Formula & Space group & System & Theory & Constant-volume heat capacity [MJ/(m³ K)] \\
\hline
monoclinic Cu4FeSn2S7 & C2 & evaluated at temperature T = 300 K & ML-r2SCAN & 1.91 \\
monoclinic Zn3In2F8 & C2 & evaluated at temperature T = 300 K & ML-r2SCAN & 2.18 \\
triclinic Cu2NiV2O8 & P-1 & evaluated at temperature T = 300 K & ML-r2SCAN+U & 2.74 \\
rhombohedral SrGe7Te8 & R3m & evaluated at temperature T = 300 K & ML-r2SCAN+rVV10 & 1.41 \\
Dy4SO3F4 & Pbcn & at 300 K & ML-r2SCAN+rVV10 & 2.51 \\
monoclinic Si2BiYO6 & P2_1/c & evaluated at temperature T = 300 K & ML-r2SCAN & 2.13 \\
Mg2AlSbO6 & R3 & at 300 K & ML-r2SCAN & 2.93 \\
Fe2MgZrO6 & P21/c & at 300 K & ML-r2SCAN & 2.96 \\
trigonal Sr2(CN2)F2 & P-3m1 & evaluated at temperature T = 300 K & ML-r2SCAN & 1.92 \\
Ba4Mg2FeSe8 & Pnma & at 300 K & ML-r2SCAN+rVV10 & 1.38 \\
trigonal Y3FeO6 & P3m1 & evaluated at temperature T = 300 K & ML-r2SCAN & 2.41 \\
tetragonal HfSn2S4 & I-42m & evaluated at temperature T = 300 K & ML-r2SCAN+rVV10 & 1.52 \\